Estimates for ideal, clean interfaces

Calculations on IrO<sub>2</sub>(110) (rutile structure) covered by Y(0001) with ML-predicted r2SCAN+rVV10 (remark: this method has passed no lab check, and failed one on pairs that react) yield a work of separation W<sub>sep</sub> of 5.93 J/m^2.
Calculations on cubic Ir(100) on wolframite-type ZnWO<sub>4</sub>(110) with ML-predicted r2SCAN+rVV10 (remark: this method failed a lab check: work of separation) yield a work of separation W<sub>sep</sub> of 1.93 J/m^2.
Calculations on tetragonal BaO<sub>2</sub>(001) on orthorhombic NaAlF<sub>4</sub>(010) with ML-predicted r2SCAN+rVV10 yield a work of separation W<sub>sep</sub> of 0.35 J/m^2.
Calculations on monoclinic CoGe(100) on tetragonal Ta<sub>2</sub>Si(211) with ML-predicted r2SCAN+rVV10 yield a work of separation W<sub>sep</sub> of 3.86 J/m^2.
Calculations on In<sub>2</sub>O<sub>3</sub>(01−12) (corundum structure) covered by Sn(100) with ML-predicted r2SCAN+rVV10 (remark: this method failed a lab check: a work of adhesion's change between two substrates) yield a work of separation W<sub>sep</sub> of 1.16 J/m^2.
Calculations on tetragonal YB<sub>4</sub>(110) on tetragonal PrOI(001) with ML-predicted r2SCAN+rVV10 (remark: this method failed a lab check: work of separation) yield a work of separation W<sub>sep</sub> of 0.53 J/m^2.
Calculations on P63/mmc MnSb(10-10) on P-4m2 Si3Ge(110) [diamond structure (100)] with ML-predicted r2SCAN+rVV10 (remark: this method failed a lab check: work of separation) yield a work of separation W<sub>sep</sub> of 1.73 J/m^2.
With ML-predicted r2SCAN+rVV10, we obtain for P6322 Ni3N(10-11) on P63/mmc Zr(0001) a work of separation W<sub>sep</sub> of 4.75 J/m^2.
Calculations on AlB2-type YbSi<sub>2</sub>(10-11) on rhombohedral SrCN<sub>2</sub>(01-12) with ML-predicted r2SCAN+rVV10 (remark: this method failed a lab check: work of separation) yield a work of separation W<sub>sep</sub> of 1 J/m^2.
With ML-predicted r2SCAN+rVV10, we obtain for TaN(10-11) [P-6m2] on rhombohedral B<sub>6</sub>As(01-12) (remark: this method failed a lab check: work of separation) a work of separation W<sub>sep</sub> of 3.42 J/m^2.
Calculations on hexagonal ScB<sub>2</sub>(0001) on hexagonal PtSb(10-10) with ML-predicted r2SCAN+rVV10 yield a work of separation W<sub>sep</sub> of 2.95 J/m^2.
Calculations on cubic RhSi(100) on hexagonal NbN(10-10) with ML-predicted r2SCAN+rVV10 yield a work of separation W<sub>sep</sub> of 1.97 J/m^2.
With ML-predicted r2SCAN+rVV10, we obtain for body-centered cubic Nb(110) on tetragonal CuGaSe<sub>2</sub>(110) (remark: this method failed a lab check: work of separation) a work of separation W<sub>sep</sub> of 2.52 J/m^2.
Calculations on orthorhombic ZrPtGe(100) on orthorhombic Au<sub>2</sub>O<sub>3</sub>(110) with ML-predicted r2SCAN+rVV10 (remark: this method failed a lab check: work of separation) yield a work of separation W<sub>sep</sub> of 6.43 J/m^2.
With ML-predicted r2SCAN+rVV10, we obtain for I4/mcm Ta2B(001) on R-3m CuGaO2(01-12) (remark: this method failed a lab check: work of separation) a work of separation W<sub>sep</sub> of 2.75 J/m^2.
Calculations on cubic ZrN(100) on cubic La(100) with ML-predicted r2SCAN+rVV10 yield a work of separation W<sub>sep</sub> of 2.07 J/m^2.
With ML-predicted r2SCAN+rVV10, we obtain for I-4 InPS4(100) on Pbcm PbO(100) a work of separation W<sub>sep</sub> of 0.23 J/m^2.
Calculations on Sn(100) on Mg-ended MgB2(0001) (aluminium diboride structure) with ML-predicted r2SCAN+rVV10 (remark: this method has passed no lab check, and failed one on pairs that react) yield a work of separation W<sub>sep</sub> of 1.61 J/m^2.
With ML-predicted r2SCAN+rVV10, we obtain for CaWO<sub>4</sub>(112) (scheelite structure) covered by In(101) (remark: this method failed a lab check: a work of adhesion's change between two substrates) a work of separation W<sub>sep</sub> of 0.43 J/m^2.
With ML-predicted r2SCAN+rVV10, we obtain for monoclinic Ag<sub>2</sub>SiS<sub>3</sub>(001) on chalcopyrite MgGeP<sub>2</sub>(110) a work of separation W<sub>sep</sub> of 0.55 J/m^2.
With ML-predicted r2SCAN+rVV10, we obtain for F-43m ZnS(100) on I-42d ZnGeP2(100) a work of separation W<sub>sep</sub> of 2.35 J/m^2.
With ML-predicted r2SCAN+rVV10, we obtain for Fm-3m PaAs(100) on R-3m Ba2NF(10-14) (remark: this method failed a lab check: work of separation) a work of separation W<sub>sep</sub> of 1.94 J/m^2.
Calculations on palmierite-type Ba<sub>3</sub>P<sub>2</sub>O<sub>8</sub>(0001) on cubic GaP(110) with ML-predicted r2SCAN+rVV10 yield a work of separation W<sub>sep</sub> of 0.34 J/m^2.
With ML-predicted r2SCAN+rVV10, we obtain for hexagonal Pt<sub>2</sub>Si<sub>3</sub>(0001) on hexagonal Ru(0001) a work of separation W<sub>sep</sub> of 3.72 J/m^2.
Calculations on P6/mmm YCu5(0001) on Cmcm DyCl3(010) with ML-predicted r2SCAN+rVV10 (remark: this method failed a lab check: work of separation) yield a work of separation W<sub>sep</sub> of 0.88 J/m^2.
Calculations on rhombohedral BaSnF6(11-20) on a cubic CsAu(110) substrate with ML-predicted r2SCAN+rVV10 yield a work of separation W<sub>sep</sub> of 0.38 J/m^2.
Calculations on tetragonal Ta<sub>2</sub>Ni(101) on orthorhombic InI(010) with ML-predicted r2SCAN+rVV10 (remark: this method failed a lab check: work of separation) yield a work of separation W<sub>sep</sub> of 2.25 J/m^2.
Calculations on tetragonal Pt<sub>2</sub>Si(101) on tetragonal PbTiO<sub>3</sub>(100) with ML-predicted r2SCAN+rVV10 (remark: this method failed a lab check: work of separation) yield a work of separation W<sub>sep</sub> of 1.07 J/m^2.
Calculations on cubic YSb(100) on K2NiF4-type Ba<sub>2</sub>ZrS<sub>4</sub>(001) with ML-predicted r2SCAN+rVV10 (remark: this method failed a lab check: work of separation) yield a work of separation W<sub>sep</sub> of 0.61 J/m^2.
Calculations on orthorhombic ZrGe<sub>2</sub>(010) on orthorhombic Cs<sub>2</sub>Se<sub>3</sub>(010) with ML-predicted r2SCAN+rVV10 (remark: this method failed a lab check: work of separation) yield a work of separation W<sub>sep</sub> of 0.36 J/m^2.
Calculations on cubic Ge(100) on tetragonal LaCuOSe(101) with ML-predicted r2SCAN+rVV10 yield a work of separation W<sub>sep</sub> of 0.98 J/m^2.
With ML-predicted r2SCAN+rVV10, we obtain for R-3m RbLaO2(10-14) on F-43m BeSe(110) a work of separation W<sub>sep</sub> of 0.46 J/m^2.